Surrogate-model predictions

| Formula | Theory | Remark | Work of separation [J/m^2] |
|---|---|---|---|
| Fd-3m LaPt2(111) on Pm-3m PbTiO3(110) | ML-r2SCAN+rVV10 | this method failed a lab check: work of separation | 2.17 |